Approximate values: calculated results with some random noise added.

With the approximate r2SCAN+rVV10 with HSE06 band edges functional, the ΔEv (KF relative to InGaAs2) for Fm-3m KF(100) on P-4m2 InGaAs2(001) [zincblende (100)] works out to -4.3 eV.
The ΔEv (BaTe relative to CuGaTe2) that approximate r2SCAN+rVV10 with HSE06 band edges assigns to cubic BaTe(100) deposited on tetragonal CuGaTe2(110) is -0.7 eV.
For cubic PbS(100) deposited on orthorhombic SrHfO3(010), the approximate r2SCAN+rVV10 with HSE06 band edges ΔEv (PbS relative to SrHfO3) is about 2.20 eV.
Within approximate r2SCAN+rVV10 with HSE06 band edges, the ΔEv (Ta2O5 relative to Na2S5) for monoclinic Ta2O5(110) deposited on orthorhombic Na2S5(001) comes to -2.07 eV.
This section concerns cubic Ca3SnO(100) deposited on trigonal BaMg2Bi2(10-11), whose ΔEv (Ca3SnO relative to BaMg2Bi2) in approximate r2SCAN+rVV10 with HSE06 band edges is 0.8 eV.
Question: For tetragonal InGaAs2(001) [zincblende (100)] deposited on monoclinic Al2O3(100), what is the ΔEv (InGaAs2 relative to Al2O3) in approximate r2SCAN+rVV10 with HSE06 band edges? Answer: about 3.8 eV.
Next is P6/mmm Li3N(10-10) on P-3m1 BaMg2P2(0001), where approximate r2SCAN+rVV10 with HSE06 band edges puts the ΔEv (Li3N relative to BaMg2P2) at about -0.22 eV.
The short answer is that the approximate r2SCAN+rVV10 with HSE06 band edges ΔEv (RbTbS2 relative to Ta2O5) for rhombohedral RbTbS2(10-14) deposited on monoclinic Ta2O5(100) (remark: 4f levels left out) is about 2.97 eV.
